Estimates for ideal, clean interfaces

Within estimated r²SCAN+rVV10, P63/mmc Sr(10-10) on Immm CsS(101) (remark: this method failed a lab check: work of separation) is found to have a work of separation (WoS) of 1.8 J m-2. CsCl-type HoRh(110) grown on pyrite-type PdSb2(110) was studied in estimated r²SCAN+rVV10, where its work of separation (WoS) equals 2.5 J m-2. Within estimated r²SCAN+rVV10, P-3m1 Sb2Te(0001) on P-3m1 TiSe2(0001) is found to have a work of separation (WoS) of 0.3 J m-2. Within estimated r²SCAN+rVV10, hexagonal MnTe(0001) grown on orthorhombic K2PtS2(011) is found to have a work of separation (WoS) of 0.3 J m-2. hexagonal Ru(10-10) grown on scheelite-type CaZnF4(101) was studied in estimated r²SCAN+rVV10 (remark: this method failed a lab check: work of separation), where its work of separation (WoS) equals 1.2 J m-2. Within estimated r²SCAN+rVV10, cubic LuRh2(111) grown on cubic SrSe(100) (remark: this method failed a lab check: work of separation) is found to have a work of separation (WoS) of 1.4 J m-2. Within estimated r²SCAN+rVV10, hexagonal MoP(10-10) grown on antifluorite Rh2P(110) is found to have a work of separation (WoS) of 2.8 J m-2. cubic NiAl(110) grown on cubic HgF2(110) was studied in estimated r²SCAN+rVV10 (remark: this method failed a lab check: work of separation), where its work of separation (WoS) equals 2.9 J m-2. rhombohedral Ni3S2(10-11) grown on cubic MgAu(111) was studied in estimated r²SCAN+rVV10, where its work of separation (WoS) equals 1.7 J m-2. Within estimated r²SCAN+rVV10, Im-3m Li(110) on Pm-3n V3Sn(110) is found to have a work of separation (WoS) of 2.1 J m-2. monoclinic NdSe2(10-2) grown on hexagonal SrAs(10-10) was studied in estimated r²SCAN+rVV10, where its work of separation (WoS) equals 1.2 J m-2. Within estimated r²SCAN+rVV10, trigonal IrGe4(0001) grown on cubic SrHg(111) is found to have a work of separation (WoS) of 2 J m-2. Within estimated r²SCAN+rVV10, cubic Ta3Al2C(110) grown on inverse perovskite Ti3AlN(110) is found to have a work of separation (WoS) of 4.6 J m-2. Within estimated r²SCAN+rVV10, orthorhombic MoGe2(101) grown on monoclinic Ta2O5(110) (remark: this method failed a lab check: work of separation) is found to have a work of separation (WoS) of 1.4 J m-2. rutile-type IrO2(100) grown on α-CaF2(110) was studied in estimated r²SCAN+rVV10 (remark: this method failed a lab check: work of separation), where its work of separation (WoS) equals 1 J m-2. hexagonal WN(10-10) grown on B2 NdZn(100) was studied in estimated r²SCAN+rVV10, where its work of separation (WoS) equals 2.8 J m-2. Within estimated r²SCAN+rVV10, face-centered cubic Au(111) grown on rhombohedral CaCO3(0001) (remark: this method failed a lab check: work of separation) is found to have a work of separation (WoS) of 0.5 J m-2. body-centered cubic Nb(110) grown on cubic ScPd3(100) was studied in estimated r²SCAN+rVV10, where its work of separation (WoS) equals 4.5 J m-2. P63/mcm Hf5Ge3(10-11) on P21/m MoTe2(001) was studied in estimated r²SCAN+rVV10, where its work of separation (WoS) equals 1.5 J m-2. Within estimated r²SCAN+rVV10, tetragonal V8N(100) grown on hexagonal TaS2(0001) is found to have a work of separation (WoS) of 3.2 J m-2. cubic LaB6(111) grown on loellingite FeAs2(001) was studied in estimated r²SCAN+rVV10 (remark: this method failed a lab check: work of separation), where its work of separation (WoS) equals 1.9 J m-2. face-centered cubic Al(100) grown on anti-ThCr2Si2-type La2BiO2(101) was studied in estimated r²SCAN+rVV10, where its work of separation (WoS) equals 1.2 J m-2. Within estimated r²SCAN+rVV10, P4/nmm Ba2OTe(001) on Fm-3m TmN(100) is found to have a work of separation (WoS) of 0.4 J m-2. tetragonal V3B2(201) grown on 3C-Ag(100) was studied in estimated r²SCAN+rVV10, where its work of separation (WoS) equals 2.7 J m-2.